## amorphous Zr₀.₈Ba₀.₂O₁.₈
ML-r2SCAN results
remark: a learned potential made the glass
static dielectric constant: 20.7